Rough figures, taken from calculations and perturbed at random

formula & case & theory & remark & result \\
\hline
β-Ga2O3 & Fe_Ga-Li_i pair & approximate HSE06 & - & location of ε(+1/0) above the valence band edge 3.67 eV \\
monoclinic HfO2 & interstitial O beside Nb substituting for Hf & approximate HSE06 & the host may rearrange around Nb_Hf–O_i(-3) & E(-2/-3) − E_VBM 4.47 eV \\
w-AlN & carbon in place of one nitrogen atom beside beryllium on the aluminum site & approximate HSE06 & - & position of the 0/-1 level above the VBM 1.55 eV \\
B1 MgO & interstitial H atom directly beside the V_Mg defect & approximate HSE06 & - & +1/0 level, VBM-referenced 0 eV \\